Neural-network predictions (not calculations):

[ML-DFT (r2SCAN)] trigonal Tl2AgBiSb2Te2Se4 (P-3m1): high-frequency dielectric constant = 22.7
[ML-r2SCAN+rVV10 with HSE06 band edges] P41212 SiO2(001) on I-42d SiO2(100): hole barrier from the film into the substrate = 0.28 eV